Approximate values: calculated results with some random noise added.

Note on an interstitial F atom at the Si0.5Ge0.5-on-Ge(001) interface (1.55×10¹⁴ per cm²) (remark: the alloy is an ordered stand-in): segregation energy from bulk Ge with approximate HSE06 is about -0.27 eV.
In this work, the energy of segregation to the interface from within Si0.5Ge0.5 for Se in place of Ge or Si at the interface of Si0.5Ge0.5 on Si(111) (0.65×10¹⁴ per cm²) (remark: the alloy is an ordered stand-in) at the approximate r2SCAN level is about -0.04 eV.
For an interstitial Li atom at the Si0.5Ge0.5-on-Si(111) interface (0.65×10¹⁴ per cm²) (remark: the alloy is an ordered stand-in), the energy of segregation to the interface from within Si0.5Ge0.5 at the approximate r2SCAN level of theory is 0.01 eV.
The approximate r2SCAN prediction for the energy of segregation to the interface from within AlAs of Te in place of As at the interface of AlAs on GaAs(001) (0.78×10¹⁴ per cm²) is -0.03 eV.
As for In0.5Al0.5As on (001) In0.5Ga0.5As with Bi substitution for As at the interface (0.72×10¹⁴ per cm²), the energy of segregation to the interface from within In0.5Ga0.5As with approximate r2SCAN comes out at about -0.03 eV.
The approximate r2SCAN value of the energy of segregation to the interface from within Si0.25Ge0.75 for the Ge/Si0.25Ge0.75(001) heterojunction with an interfacial Ge or Si atom replaced by C (0.79×10¹⁴ per cm²) (remark: the alloy is an ordered stand-in) is about -0.06 eV.
Turning to In_Ge or In_Si at the Si0.75Ge0.25/Si(001) interface (1.69×10¹⁴ per cm²) (remark: the alloy is an ordered stand-in), the approximate HSE06 segregation energy from bulk Si amounts to -0.16 eV.
The approximate r2SCAN number for the segregation energy from bulk Si of substitutional S on the Si site at the GaP/Si(001) interface (1.69×10¹⁴ per cm²) is about -0.3 eV.
The energy of segregation to the interface from within In0.5Al0.5P that approximate HSE06 assigns to In0.5Al0.5P on (001) In0.5Ga0.5P with Se substitution for P at the interface (1.55×10¹⁴ per cm²) is about -0.08 eV.
With approximate HSE06, the energy of segregation to the interface from within In0.5Ga0.5P for Ge in place of Ga or In at the interface of In0.5Ga0.5P on GaAs(001) (1.56×10¹⁴ per cm²) is about -0.07 eV.
The short answer is that the approximate r2SCAN energy of segregation to the interface from within In0.5Ga0.5As for Cd_Al, Cd_Ga or Cd_In at the In0.5Al0.5As/In0.5Ga0.5As(001) interface (1.44×10¹⁴ per cm²) is -0.04 eV.
The entry for H as an interstitial at the interface of In0.25Ga0.75N on GaN(0001) (2.85×10¹⁴ per cm²) records the approximate r2SCAN energy of segregation to the interface from within In0.25Ga0.75N as about 0.0 eV.
Question: For Sn incorporated on Ge or Si sites at the boundary between the Ge layer and the underlying Si(110) (1.59×10¹⁴ per cm²), what is the segregation energy from bulk Si in approximate r2SCAN? Answer: about 0.09 eV.
